# A fitted model's guesses for possibly hypothetical materials (not simulated directly)

Formula & Functional & Remark & Young's modulus [GPa] \\
\hline
amorphous lanthanum lithium oxide (La₀.₇₅Li₀.₂₅O₁.₂₅) & ML-r2SCAN+rVV10 & a learned potential made the glass & 74 \\
a-In-Si-Se (30 at.% Si and 11 at.% Se, balance In) & ML-r2SCAN+rVV10 & a learned potential made the glass & 50.5 \\
a-Si₁₈.₂Ta₁₃.₇O₆₂.₆N₅.₄ & ML-r2SCAN+rVV10 & a learned potential made the glass & 79 \\
a-S-Te (24 at.% Te, balance S) & ML-r2SCAN+rVV10 & a learned potential made the glass & 12.8 \\
amorphous P43Se35Te22 & ML-r2SCAN+rVV10 & a learned potential made the glass & 17.6 \\
amorphous calcium scandium hafnium zirconium oxide (Ca₀.₅₉Sc₀.₂₁Hf₀.₁₁Zr₀.₀₉O₁.₃₀₅) & ML-r2SCAN+rVV10 & a learned potential made the glass & 94 \\
amorphous zirconium hafnium niobium oxide (Zr₀.₆₁Hf₀.₂₈Nb₀.₁₁O₂.₀₅₅) & ML-r2SCAN+rVV10 & a learned potential made the glass & 136 \\
a-Te-Ge-S-Se (12 at.% Ge, 12 at.% S and 5 at.% Se, balance Te) & ML-r2SCAN+rVV10 & a learned potential made the glass & 18.6 \\
amorphous aluminum hafnium titanium oxide (Al₀.₄₂Hf₀.₂₉Ti₀.₂₉O₁.₇₉) & ML-r2SCAN+rVV10 & a learned potential made the glass & 145 \\
amorphous Cu66Si18Ti16 oxide & ML-r2SCAN+rVV10 & a learned potential made the glass & 78 \\
a-Fe-P-B (24 at.% P and 16 at.% B, balance Fe) & ML-r2SCAN meta-GGA & a learned potential made the glass; the modulus is about 15% above a fully relaxed glass's & 165 \\
a-Hf-Mo-N-Cu (26 at.% Mo, 9 at.% N and 8 at.% Cu, balance Hf) & ML-r2SCAN meta-GGA & a learned potential made the glass; the modulus is about 15% above a fully relaxed glass's & 116 \\